Machine-learning estimates, not calculations

[ML-r²SCAN+rVV10] Fm-3m Au(110) on I-42m Zr3GeO8(101) (remark: this method failed a lab check: work of separation): work per unit area to separate the interface into two free surfaces = 1.02 J/m^2
[ML-r²SCAN+rVV10] P6422 TaSi2(10-11) on R-3m NaYS2(0001) (remark: this method failed a lab check: work of separation): work per unit area to separate the interface into two free surfaces = 0.45 J/m^2
[ML-r²SCAN+rVV10] Cs2GeF6(111)/cubic ZrO2(111) junction: work per unit area to separate the interface into two free surfaces = 0.25 J/m^2
[ML-r²SCAN+rVV10] P63/mmc Co(0001) on P-3m1 La2O2S(01-11) (remark: this method failed a lab check: work of separation): work per unit area to separate the interface into two free surfaces = 1.25 J/m^2
[ML-r²SCAN+rVV10] Nb2Se(001)/In2Ge2O7(010) junction (remark: this method failed a lab check: work of separation): work per unit area to separate the interface into two free surfaces = 1.2 J/m^2
[ML-r²SCAN+rVV10] P-6m2 MoC(11-20) on Fddd InOF(100) (remark: this method failed a lab check: work of separation): work per unit area to separate the interface into two free surfaces = 2.59 J/m^2
[ML-r²SCAN+rVV10] P63/m Sr3GaN3(0001) on R-3 BiI3(0001): work per unit area to separate the interface into two free surfaces = 0.49 J/m^2
[ML-r²SCAN+rVV10] Mg(0001)/MoO2(100) stack (remark: this method has passed no lab check, and failed one on pairs that react): reversible work per unit area to separate the interface into two free surfaces = 1.87 J/m^2
[ML-r²SCAN+rVV10] LaTe(100)/Pb(110) junction: work per unit area to separate the interface into two free surfaces = 0.84 J/m^2
[ML-r²SCAN+rVV10] Pt2Si(112)/Sr3Ti2O7(001) junction (remark: this method failed a lab check: work of separation): work per unit area to separate the interface into two free surfaces = 1.15 J/m^2
[ML-r²SCAN+rVV10] P4/mmm MnGa(001) on P-4m2 CdZnTe2(001) [zincblende (100)] (remark: this method failed a lab check: work of separation): work per unit area to separate the interface into two free surfaces = 1.7 J/m^2
[ML-r²SCAN+rVV10] BaSiN2(010)/CuCl(110) junction: work per unit area to separate the interface into two free surfaces = 0.56 J/m^2
[ML-r²SCAN+rVV10] Au(111)/Li2O(110) stack (remark: this method failed a lab check: a work of adhesion's change between two substrates): reversible work per unit area to separate the interface into two free surfaces = 0.91 J/m^2
[ML-r²SCAN+rVV10] P6/mmm LaCu2(0001) on P-3m1 AgScSe2(10-10) (remark: this method failed a lab check: work of separation): work per unit area to separate the interface into two free surfaces = 1.71 J/m^2
[ML-r²SCAN+rVV10] Ta2AlC(0001)/RbHoS2(11-20) junction (remark: this method failed a lab check: work of separation): work per unit area to separate the interface into two free surfaces = 1.79 J/m^2
[ML-r²SCAN+rVV10] Imm2 Cu2GeTe3(010) on Cmc21 K2Se3(100) (remark: this method failed a lab check: work of separation): work per unit area to separate the interface into two free surfaces = 0.57 J/m^2